Machine-learning estimates, not calculations

HfO2 in Pca21, nearest-neighbor pair of a Fe interstitial and an Al atom occupying a Hf site by ML-predicted HSE06 (remark: shallow levels aren't counted) => thermodynamic +2/+1 level above the valence band 2.27 eV
3C-SiC, S_C-Ti_C pair by ML-HSE06 (remark: shallow levels aren't counted) => transition level above valence band (+3/+2) 0.13 eV
α-Al2O3, Ca_Al substitution next to a nickel interstitial by ML-HSE06 (remark: shallow levels aren't counted) => -1/-2 level, VBM-referenced 8.09 eV
monoclinic ZrO2, Na interstitial and the Nb_Zr substitutional defect on neighbouring sites by ML-HSE06 (remark: shallow levels aren't counted) => +1/0 ionization level above the VBM 4.14 eV
β-Ga2O3 in C2/m, In atom occupying a Ga site next to Zn in place of one Ga atom by ML-HSE06 (remark: shallow levels aren't counted) => ε(+1/0) − E_V 0.65 eV
c-Si, extra Cl atom between lattice sites in the first coordination shell of an extra Co atom between lattice sites by surrogate HSE06 (remark: shallow levels aren't counted) => energy of the +1/0 transition above the valence band top 0.67 eV
α-quartz SiO2, Mg substituting for Si with the Se-on-O substitution as its nearest neighbour by surrogate HSE06 (remark: shallow levels aren't counted) => transition level for +3/+2 relative to the VBM 0.96 eV
wurtzite GaN in P63mc, nearest-neighbour pair of a single Li interstitial and N at an interstitial site by ML-HSE06 (remark: shallow levels aren't counted) => location of ε(+1/0) above the valence band edge 1.72 eV